Rough figures, taken from calculations and perturbed at random

When diffusion of the Fe_La-Vac_La complex in hexagonal La2O3 (triply negative, unpaired electrons: 5) is calculated with approximate HSE06 hybrid DFT, the migration energy for two-dimensional diffusion in the (0 0 1) plane is 1.17 eV.
We ran approximate HSE06 hybrid DFT on substitutional Y on the Hf site paired with an O vacancy defect (YHf–VO) in HfSiO4 (I41/amd) and found that its binding energy Eb (Y_Hf[1−] + Vac_O[2−] -> (Y_Hf-Vac_O)[3−], energy released on pairing) is -1.02 eV.
We ran approximate HSE06 hybrid DFT on a substitutional Ge dopant paired with a substitutional S dopant (GeSi–SSi) in diamond cubic Si (Fd-3m) and found that its binding energy Eb (Ge_Si[0] + S_Si[2+] -> (Ge_Si-S_Si)[2+], energy released on pairing) is 0.29 eV.
We ran approximate HSE06 hybrid DFT on Sc on Ga's site next to interstitial Ga in wurtzite GaN (P63mc) (remark: the host may rearrange around Sc_Ga–Ga_i(0)) and found that its binding energy Eb (neutral defects, energy released on pairing) is 0.21 eV.
When S migration by the interstitial mechanism in WSe2 (P63/mmc) (bulk 2H, charge 0) is calculated with approximate r2SCAN meta-GGA, the migration energy for two-dimensional diffusion in the (0 0 1) plane is 0.61 eV.
We ran approximate HSE06 hybrid DFT on substitutional F on the O site paired with an O self-interstitial (F_O–O_i) in ferroelectric orthorhombic HfO2 (remark: F_O–O_i(-1) has rearranged away from the named sites) and found that its binding energy Eb (F_O[1+] + O_i[2−] -> (F_O-O_i)[1−], energy released on pairing) is 0.74 eV.
We ran approximate HSE06 hybrid DFT on Ar hopping between interstitial positions in bixbyite Y2O3 (net charge 0) and found that its barrier to long-range migration in three dimensions is 1.74 eV.
We ran approximate HSE06 hybrid DFT on Al on Si's site next to Si on C's site in 4H-SiC (P63mc) and found that its binding energy Eb (Al_Si[1−] + Si_C[1+] -> (Al_Si-Si_C)[0], energy released on pairing) is 0.57 eV.
We ran approximate HSE06 hybrid DFT on Hf on Si's site next to Hf on Si's site in β-Si3N4 (P63/m) and found that its binding energy Eb (Hf_Si[1−] + Hf_Si[1−] -> (Hf_Si-Hf_Si)[2−], energy released on pairing) is 0.64 eV.
We ran approximate r2SCAN meta-GGA on Mg hopping between interstitial positions in ordered zinc-blende Si0.5Ge0.5 (doubly positive) and found that its barrier to long-range migration in three dimensions is 1.72 eV.
When a germanium–oxygen divacancy (VGe–VO) in tetragonal GeO2 is calculated with approximate HSE06 hybrid DFT (remark: the host may rearrange around v_Ge–v_O(+1); v_Ge–v_O can rearrange into a lower defect), the E_CBM - E(1−/1+) is 2.8 eV.
We ran approximate r2SCAN meta-GGA on diffusion of the Sr_Ti-Vac_Ti complex in anatase TiO2 (net charge -6) (remark: The guest and the vacancy have formal charges of one sign, so they may repel, and be kept together only by the definition) and found that its migration energy (Em) parallel to [1 0 0] is 2.15 eV.
When La migration by the interstitial mechanism in BN (P63/mmc) (hexagonal, charge +3) is calculated with approximate HSE06 hybrid DFT, the migration energy for two-dimensional diffusion in the (0 0 1) plane is 0.16 eV.
We ran approximate HSE06 hybrid DFT on interstitial F next to interstitial F in CaF2 (Fm-3m) and found that its E(1−/0) - E_VBM is 2.07 eV.
We ran approximate HSE06 hybrid DFT on Ga on Si's site next to interstitial Na in alpha-quartz SiO2 (P3221) and found that its binding energy Eb (neutral defects, energy released on pairing) is 7.02 eV.
When a gallium–phosphorus divacancy (VGa–VP) in zinc-blende GaP is calculated with approximate HSE06 hybrid DFT, the E(2−/0) - E_VBM is 1.27 eV.